Learned estimates of DFT results for real and hypothetical materials

| Formula | Symmetry | Theory | Bandwidth of hyperbolic dispersion [eV] |
|---|---|---|---|
| LaTi$_{2}$Cu$_{10}$Sb$_{5}$Pd$_{12}$ | Pm | ML-r2SCAN meta-GGA | 0.00 |
| Pd$_{3}$Ni$_{4}$Co | I4/mmm | ML-r2SCAN meta-GGA | 0.00 |
| ZnRu$_{5}$Ta$_{4}$ | P4/mmm | ML-r2SCAN meta-GGA | 0.06 |
| Nb2Rh3V | P63/mmc | ML-r2SCAN meta-GGA | 0.00 |
| Pt$_{3}$MoP$_{5}$ | P$\bar{3}$ | ML-r2SCAN+rVV10 | 0.00 |
| Cu$_{2}$CrFe | Imm2 | ML-r2SCAN meta-GGA | 0.00 |
| Tc$_{5}$Ge | Cmmm | ML-r2SCAN meta-GGA | 0.00 |
| In$_{4}$Ga$_{3}$Ni | Pmna | ML-r2SCAN meta-GGA | 0.00 |